Note: every value here is a machine-learned estimate of the named method's result; none was calculated or measured. Some random noise has been added.

The surrogate HSE06 value of the binding energy (energy released when two neutral defects form a neutral pair) for the first-neighbour pair formed by one Re atom in place of a host Ge atom and an interstitial Co atom in germanium is about 1.52 eV.
When Se on the P sublattice paired with As at a site normally held by P at nearest-neighbour distance in GaP (F-43m) (remark: all defects neutral) is treated with surrogate HSE06, the defect-defect binding energy is about 0.22 eV.
Note that the surrogate r2SCAN best-site segregation energy for the C-on-Si substitution at the plane of contact between TiGe2 (C54) and SiGe(001) (remark: an idealized interface) is -0.88 eV.
Result for Ir(111) on β-YF3-type YF3(111) with F impurities at 4.2e14 cm⁻² trapped beneath the film (remark: this method failed a lab check: a work of adhesion's change between two substrates), surrogate r2SCAN+rVV10 level, work of separation: about 0.90 J/m2.
Estimated pair stabilization energy (energy saved by combining two neutral defects into a neutral complex) for Bi at a site normally held by Ge next to Cu occupying one Ge site in Ge (Fd-3m) (surrogate HSE06): 1.3 eV.
Going by surrogate r2SCAN, the segregation energy (energy change on moving the dopant from inside the semiconductor to its most stable interface site) for a single Nb interstitial placed at the Ni2B-on-Si(111) interface (remark: an idealized interface) should be -2.0 eV.
Here the relaxed interfacial work of separation for a film of Fe(110) on HfC(001) (rock salt structure) with N at 2/3 monolayer coverage at the interface (remark: not checked against measurements) is given by surrogate r2SCAN as about 1.9 J/m².
With surrogate HSE06, the binding energy (neutral pair relative to its separate neutral parts, positive if bound) for ZnO containing substitutional Cl on the O site and interstitial Co as nearest neighbours is -0.46 eV.
Surrogate HSE06 | a complex of one In atom in place of a host Si atom and vanadium at an interstitial site at nearest-neighbour separation in 3C-SiC (remark: all defects neutral) | defect-defect binding energy | 2.4 eV
The surrogate r2SCAN number for the interfacial segregation energy (energy at the preferred interface site, taking the semiconductor interior as zero) of NbCr2 on Si(111) with B occupying one Si site at the interface (remark: an idealized interface) is about -1.1 eV.
